Estimated by a model fitted to DFT

Compound	Symmetry	Case	Theory	Result
α-quartz silicon dioxide	-	migration of the vanadium interstitial, charge state 0	estimated r2SCAN meta-GGA	migration barrier 0.69 eV
germanium	-	interstitial Si atom, q = +2	estimated r2SCAN	diffusion barrier 1.03 eV
GaP	-	Ge interstitial carrying total charge +2, zinc-blende	surrogate HSE06	energy barrier for diffusion (excluding formation) 1.43 eV
LaAlO3	R-3c	Sb migration by the interstitial mechanism, rhombohedral, charge +5	ML-predicted r2SCAN	migration barrier 2.88 eV